Crystal & Symmetry & Functional & Result \\
\hline
triclinic HfV$_{7}$O$_{12}$ & #1 & ML-r²SCAN+U & atomic volume 10.5 Å3/atom \\
triclinic C$_{14}$H$_{14}$Cl$_{4}$O & #2 & ML-r²SCAN+rVV10 and r²SCAN & conduction-band polaron binding energy 113 meV \\
monoclinic Ca$_{3}$Si$_{9}$B$_{2}$Mo$_{6}$Au$_{2}$ & #15 & ML-DFT-r2SCAN & total density of states (TDOS) at E$_{F}$ 0.345 per eV per atom \\
orthorhombic Al$_{5}$As$_{3}$Se$_{3}$ & #25 & ML-r²SCAN shifted to the HSE06 gap & direct absorption coefficient at 589 nm 0.0 per μm \\